1. Pt3Ni in contact with a-HfO2, with 2 O/nm² at the interface: ML-DFT-r2SCAN (remark: a learned potential made the glass) W_sep (unrelaxed) 2.1 J/m^2
2. lanthanum oxyorthosilicate (010) on trigonal praseodymium(III) oxide (01-11): ML-r²SCAN+rVV10 with HSE06 band edges (remark: 4f levels left out) barrier height for holes going from La2SiO5 to Pr2O3 -0.6 eV